Machine-learning estimates, not calculations

Crystal	Method	Remark	Interface separation energy [J m⁻²]
Ca2SiO4(100) on a MgAl2C2(10-11) substrate	surrogate r²SCAN+rVV10	-	1.5
Sn(101) on an InSe(0001) (P63/mmc) substrate	surrogate r²SCAN+rVV10	this method failed a lab check: work of separation	0.3
Cs2PtC2(10-10) on a BaF2(111) substrate	surrogate r²SCAN+rVV10	-	0.2
BaHI(001) on a GeSe(100) substrate	surrogate r²SCAN+rVV10	-	0.2